{"formula": "N in Co at 600 K", "xc": "ML-DFT-r2SCAN", "free energy of segregation to grain boundaries [eV]": -0.63}
{"formula": "rhenium in tantalum at 600 K", "xc": "ML-DFT-r2SCAN", "free energy of segregation to grain boundaries [eV]": -0.15}
{"formula": "vanadium in titanium at 800 K", "xc": "ML-DFT-r2SCAN", "free energy of segregation to grain boundaries [eV]": -0.24}
{"formula": "bismuth in tantalum at 550 K", "xc": "ML-DFT-r2SCAN", "free energy of segregation to grain boundaries [eV]": -0.74}
{"formula": "potassium in nickel at 650 K", "xc": "ML-DFT-r2SCAN", "free energy of segregation to grain boundaries [eV]": -2.00}
{"formula": "Hg in Rh at 550 K", "xc": "ML-DFT-r2SCAN", "free energy of segregation to grain boundaries [eV]": -0.72}
{"formula": "Sc in Pt at 900 K", "xc": "ML-DFT-r2SCAN", "free energy of segregation to grain boundaries [eV]": -0.11}
{"formula": "Zn in Al at 450 K", "xc": "ML-DFT-r2SCAN", "free energy of segregation to grain boundaries [eV]": -0.16}
{"formula": "tantalum in tungsten at 400 K", "xc": "ML-DFT-r2SCAN", "free energy of segregation to grain boundaries [eV]": -0.27}
{"formula": "Y in Al at 550 K", "xc": "ML-DFT-r2SCAN", "free energy of segregation to grain boundaries [eV]": -0.93}
{"formula": "Al in Ta at 850 K", "xc": "ML-DFT-r2SCAN", "free energy of segregation to grain boundaries [eV]": -0.62}
{"formula": "Y solute in hcp Co at 550 K", "xc": "ML-DFT-r2SCAN", "free energy of segregation to grain boundaries [eV]": -1.38}
{"formula": "beryllium in titanium at 550 K", "xc": "ML-DFT-r2SCAN", "free energy of segregation to grain boundaries [eV]": -0.39}
{"formula": "potassium in silver at 600 K", "xc": "ML-DFT-r2SCAN", "free energy of segregation to grain boundaries [eV]": -0.82}
{"formula": "Cd in Au at 700 K", "xc": "ML-DFT-r2SCAN", "free energy of segregation to grain boundaries [eV]": -0.23}
{"formula": "Pt solute in hcp Co at 400 K", "xc": "ML-DFT-r2SCAN", "free energy of segregation to grain boundaries [eV]": -0.25}